CrB-type MnB
functional: ML-DFT (r2SCAN)
average linear thermal expansion coefficient at 300 K: 7.3 ppm/K

Mg2Ir3Zn (P6_3/mmc)
functional: ML-r2SCAN, quasi-harmonic to first order
r2SCAN-calculated average linear thermal expansivity at T = 300 K: 9.3 ppm/K